Learned estimates of DFT results for known or invented materials (not calculations).

ML-r2SCAN+U predicts that BiO4Te (space group P2_1/c, #14) (remark: without LO-TO splitting) has a highest zone-center phonon frequency of 741 cm-1.
ML-DFT-r2SCAN predicts that BaF2 (space group Fm-3m, #225) (remark: without LO-TO splitting) has a highest zone-center phonon frequency of 254 cm-1.
ML-DFT-r2SCAN predicts that La6Al8Ru6O31 (space group P21) (remark: without LO-TO splitting) has a highest zone-center phonon frequency of 800 cm-1.
ML-r2SCAN+rVV10 predicts that ZrAg4Se4 (space group I-42m, #121) (remark: without LO-TO splitting) has a highest zone-center phonon frequency of 264 cm-1.
ML-DFT-r2SCAN predicts that Ga3GeSbAs2 (space group Imm2, #44) (remark: without LO-TO splitting) has a highest zone-center phonon frequency of 276 cm-1.
ML-r2SCAN+rVV10 gives V8TePb3S24 (space group P-1, #2) (remark: without LO-TO splitting) a highest zone-center phonon frequency of 521 cm-1.
ML-DFT-r2SCAN predicts that ordered ScTa0.25Nb0.75O4 (space group Pmm2, #25) (remark: without LO-TO splitting) has a highest zone-center phonon frequency of 827 cm-1.
ML-r2SCAN+rVV10 gives W4Hg3NiMgS12 (space group P-43m, #215) (remark: without LO-TO splitting) a highest zone-center phonon frequency of 448 cm-1.
ML-DFT-r2SCAN predicts that Fe4PbO7 (space group Pmn2_1, #31) (remark: without LO-TO splitting) has a highest zone-center phonon frequency of 792 cm-1.
ML-DFT-r2SCAN predicts that VTaCu6S8 (space group P-4m2, #115) (remark: without LO-TO splitting) has a highest zone-center phonon frequency of 451 cm-1.
ML-HSEsol gives BaTeO4 (space group P2/c, #13) (remark: without LO-TO splitting) a highest zone-center phonon frequency of 793 cm-1.
ML-DFT-r2SCAN predicts that AuCo2Ca (space group Cmcm, #63) (remark: without LO-TO splitting) has a highest zone-center phonon frequency of 269 cm-1.
ML-r2SCAN+rVV10 gives Sr4Ga7Si15As11 (space group R3m) (remark: without LO-TO splitting) a highest zone-center phonon frequency of 444 cm-1.
ML-DFT-r2SCAN predicts that Sn3NiZn2O9 (space group Pnma, #62) (remark: without LO-TO splitting) has a highest zone-center phonon frequency of 726 cm-1.
ML-DFT-r2SCAN gives Sn2TePb2S11 (space group Pn-3) (remark: without LO-TO splitting) a highest zone-center phonon frequency of 404 cm-1.
ML-r2SCAN+rVV10 predicts that InCd2RhSe4 (space group I-4, #82) (remark: without LO-TO splitting) has a highest zone-center phonon frequency of 222 cm-1.